Values estimated by a neural network for known or invented materials (not simulated directly).

With ML-DFT-r2SCAN, we obtain for BaMgAsF in P-31m a r2SCAN-calculated ε_inf of 5.45.
Calculations on KNaTa2Se6 in R3 with ML-DFT-r2SCAN yield a r2SCAN-calculated ε_inf of 9.5.
Calculations on LuBi2O4Cl in P4/mmm with ML-DFT-r2SCAN yield a r2SCAN-calculated ε_inf of 5.11.
Calculations on strontium orthogermanate (Sr2GeO4) in Pbam with ML-DFT-r2SCAN yield an optical permittivity ε_opt of 3.75.
With ML-DFT-r2SCAN, we obtain for Sr2BeZrS5 in I4/m an optical permittivity ε_opt of 6.31.
Calculations on C30H46 in P-1 with ML-DFT-HSE06 yield an optical permittivity ε_opt of 2.64.
Calculations on YBi3V4O16 in C222 with ML-r²SCAN and HSE06 yield an optical permittivity ε_opt of 4.69.
With ML-r²SCAN+U and HSE06, we obtain for CdO(OH) in Pnma an optical permittivity ε_opt of 3.48.
Calculations on Tl3Sn3BrF10 in I4_1md with ML-DFT-r2SCAN yield an optical permittivity ε_opt of 3.36.
Calculations on RbMnCl2F in P4/mmm with ML-PBEsol+U yield an optical permittivity ε_opt of 3.01.
With ML-DFT-HSE06, we obtain for Y2Be2PbO7 in P-421m an optical permittivity ε_opt of 3.96.
With ML-HSE06, on the structure from r²SCAN, we obtain for Li2MgO2 in Fm-3m an ion-clamped dielectric constant from the HSE06 hybrid functional of 2.78.
With ML-DFT-HSE06, we obtain for BaCuPdF6 in C2 an optical permittivity ε_opt of 2.38.
Calculations on Ca15Sn3Ge2S20 in P2_1 with ML-DFT-r2SCAN yield a r2SCAN-calculated ε_inf of 6.28.
Calculations on Cr2Mo3S12 in Pbcn with ML-DFT-HSE06 yield an optical permittivity ε_opt of 8.2.
With ML-DFT-r2SCAN, we obtain for GaIrV2O8 in Pnnm a r2SCAN-calculated ε_inf of 6.37.
With ML-DFT-HSE06, we obtain for NiAs2O6 in P-31m an optical permittivity ε_opt of 3.85.
Calculations on Mg7V2Zn24O36 in R3c with ML-DFT-HSE06 yield an optical permittivity ε_opt of 3.63.
With ML-DFT-HSE06, we obtain for Tl3CaNi2F9 in P-3m1 an optical permittivity ε_opt of 3.11.
Calculations on K2Cu2Pt3S8 in C2/m with ML-DFT-r2SCAN yield an optical permittivity ε_opt of 9.5.
With ML-r²SCAN and r²SCAN+rVV10, we obtain for Ba2Ca2As2O in I4/mmm an optical permittivity ε_opt of 7.43.
With ML-DFT-HSE06, we obtain for Cu3Si4PdO12 in R-3 an optical permittivity ε_opt of 3.28.
Calculations on Li2Sc3Ag6O13 in Immm with ML-r²SCANh yield an optical permittivity ε_opt of 7.40.
With ML-DFT-HSE06, we obtain for Ba3Ti2Nb2O12 in R3m an optical permittivity ε_opt of 4.98.
With ML-r²SCAN and HSE06, we obtain for CNSOF5 in P-1 an optical permittivity ε_opt of 2.00.
Calculations on Ag2CdGeTe4 in P-42_1m with ML-DFT-r2SCAN yield an optical permittivity ε_opt of 11.5.
With ML-DFT-HSE06, we obtain for yttrium digermanate (Y2Ge2O7) in C2/m an optical permittivity ε_opt of 3.13.
With ML-DFT-HSE06, we obtain for Sr2EuSbO6 in Fm-3m an optical permittivity ε_opt of 3.60.
With ML-DFT-HSE06, we obtain for Y(TeO3)Br in P21/c an optical permittivity ε_opt of 3.88.
With ML-DFT-r2SCAN, we obtain for Ba2VN3 in C2/c an optical permittivity ε_opt of 6.52.
With ML-DFT-HSE06, we obtain for cesium tetratellurite (Cs2Te4O9) in I-42d an optical permittivity ε_opt of 3.63.
Calculations on LiMg2SbP in P2_1 with ML-DFT-r2SCAN yield a r2SCAN-calculated ε_inf of 9.0.